# Predictions of a model fitted to DFT for real and hypothetical materials

Ag$_3$InGa$_2$Se$_6$ in I$\bar{4}$, tetragonal
functional: ML-HSE
predicted energy gap: 1.29 eV

SrHI$_3$O$_9$ in P2$_1$/c, monoclinic, V$_\text{O}$ defect
functional: ML-r2SCAN with HSE06 band edges
remark: further charges may be stable
trap level E$_t$ − E$_v$ (0/+): 1.89 eV

TlAuThTe3 in Cmcm
functional: ML-r2SCAN+rVV10
predicted energy gap: 1.27 eV

In0.1875Al0.25Ga0.5625As0.3125Sb0.6875/Al0.625Ga0.375As on InP(110)
functional: ML-HSE06 + spin-orbit coupling
remark: this method failed a lab check
valence band step from the second layer to the first layer: 0.81 eV

AgBi$_4$SnSe$_8$ in R3m, rhombohedral
functional: ML-r2SCAN+rVV10
formation energy: -0.33 eV atom⁻¹

Lu4Zr3O12 in P1
functional: ML-r²SCAN
formation energy: -3.82 eV atom⁻¹

NbFe$_2$Co$_8$Ir in Pnma, orthorhombic
functional: ML-r²SCAN
plasma energy: 3.28 eV

CaPtO2 in Pbcm
functional: ML-r2SCAN+D4
predicted energy gap: 1.51 eV

(10$\bar{1}$2) Sc$_2$InTe surface in P6$_3$/mmc, hexagonal
functional: ML-r2SCAN+rVV10
work function φ: 3.25 eV

cubic LiCl(100) on a tetragonal YSi$_2$(103) substrate
functional: ML-r2SCAN+rVV10
remark: this method failed a lab check
W$_{sep}$: 0.36 J/m2

Pd(001) on a V$_2$C(111) (ζ-Fe2N structure) substrate
functional: ML-r2SCAN+rVV10
remark: this method failed a lab check
W$_{sep}$: 4.25 J/m2

Ag$_2$MgSiSe$_3$S in Cm, monoclinic, Li$_\text{Mg}$ defect
functional: ML-HSE
remark: further charges may be stable
trap level E$_t$ − E$_v$ (−/0): 0.10 eV

Gd$_5$Y$_{12}$H$_3$C$_3$O$_{30}$ in R3m, rhombohedral
functional: ML-r²SCAN
total (electronic + ionic) dielectric constant: 13.7

Cu$_2$NiF$_6$ in C2/m, monoclinic
functional: ML-HSE
optical dielectric constant: 2.50

W$_2$SeS$_3$ in P$\bar{1}$, triclinic
functional: ML-GW (G0W0@r2SCAN)
predicted energy gap: 1.51 eV

CsSr$_4$YAs$_4$ in C2/m, monoclinic
functional: ML-r²SCAN
bulk modulus B$_0$: 25.3 GPa

Ga$_7$AlAs$_8$ in F$\bar{4}$3m, cubic, H$_\text{Ga}$ defect
functional: ML-HSE
remark: further charges may be stable
trap level E$_t$ − E$_v$ (0/+): 0.58 eV

(023) Ag$_{16}$Cd$_8$ZrSi$_7$S$_{32}$ surface in Cm, monoclinic
functional: ML-r²SCAN
ionisation energy: 5.72 eV

Y$_2$CrB$_6$ in Pbam, orthorhombic
functional: ML-r²SCAN
formation energy: -0.66 eV atom⁻¹

tetragonal ThSiO$_4$(110) with a hexagonal MoC(10$\bar{1}$0) overlayer
functional: ML-r2SCAN+rVV10 with HSE06 band edges
remark: this method failed a lab check
Schottky barrier height for electrons: 2.90 eV

PClF$_2$ in Ama2, orthorhombic
functional: ML-HSEsol
optical dielectric constant: 2.26

titanium orthosilicate (TiSiO$_4$) in F$\bar{4}$3m, cubic, Al$_\text{Ti}$ defect, at the defect's most favorable μ limit
functional: ML-r2SCAN with HSE06 band edges
remark: further charges may be stable
defect formation energy with E$_F$ halfway between the VBM and CBM: 0.36 eV

SrMgS$_2$O$_8$ in P$\bar{3}$m1, trigonal
functional: ML-r²SCAN
m$_e$*: 0.54 m₀

GaAs0.5625Sb0.4375/In0.5Al0.125Ga0.375As on GaP0.25Sb0.75(001)
functional: ML-HSE06 + spin-orbit coupling
remark: this method failed a lab check
conduction band step from the first layer to the second layer: -0.25 eV

BaSrGa4O8 in Imm2, at 300 K
functional: ML-r²SCAN
lattice thermal conductivity κ$_{pure}$ of isotopically pure material: 2.25 W m-1 K-1

elemental tin (Sn) in I4$_1$/amd, tetragonal, Ca at infinite dilution
functional: ML-r²SCAN
solution enthalpy referenced to the pure solute element: -1.11 eV

Ba$_4$Sr$_2$Fe$_2$MnZrNb$_2$O$_{18}$ in Immm, orthorhombic
functional: ML-r2SCAN+U
predicted energy gap: 1.54 eV

amorphous Si$_{0.72}$P$_{0.19}$Mg$_{0.09}$O$_{2.005}$
functional: ML-r2SCAN+rVV10
remark: a learned potential made the glass
ρ: 2.31 g/cm^3

AlGaN$_2$(0001) covered by ScPd$_3$
functional: ML-r2SCAN with HSE06 band edges
remark: this method failed a lab check
Schottky barrier height for electrons: 2.18 eV

ErCd in C2/m, (001) surface
functional: ML-r²SCAN
work function φ: 3.53 eV

Sc$_2$SnN in R$\bar{3}$m, rhombohedral, V$_\text{Sn}^{0}$ defect, Sn-rich conditions
functional: ML-r²SCAN
ΔE$_f$: 1.87 eV

β-(Al$_{0.75}$Ga$_{0.25}$)$_2$O$_3$–β-Al$_{1.25}$In$_{0.25}$Ga$_{0.5}$O$_3$ heterointerface, strained to β-Ga$_2$O$_3$ (001)
functional: an ML model of a dielectric-dependent hybrid + spin-orbit coupling
remark: this method failed a lab check
valence band step from the second layer to the first layer: -0.07 eV